Rough figures, taken from calculations and perturbed at random.

We report the approximate HSE segregation energy (from the interior of AlN) for O in place of N at the interface of AlN on GaN(0001) (2.85×10¹⁴ per cm²) as about -0.39 eV.
[approximate HSE] The segregation energy (from the interior of Al0.5Ga0.5As) for Sc in place of Al or Ga at the interface of Al0.5Ga0.5As on GaAs(001) (1.56×10¹⁴ per cm²) is 0.1 eV.
The segregation energy (from the interior of In0.5Al0.5As) obtained with approximate HSE for Cl_i at the In₀.₅Al₀.₅As/In₀.₅Ga₀.₅As(001) heterointerface (1.44×10¹⁴ per cm²) is about 0.0 eV.
Entry for Cu in an interfacial interstitial site of the Ge-on-Si(110) heterostructure (1.59×10¹⁴ per cm²) (remark: another sort of site lies lower): approximate HSE segregation energy (from the interior of Ge) = -0.3 eV.
Applied to Cu_i at the In₀.₅Ga₀.₅As/InP(001) heterointerface (1.43×10¹⁴ per cm²), approximate r²SCAN gives the segregation energy (from the interior of InP) as 0.03 eV.
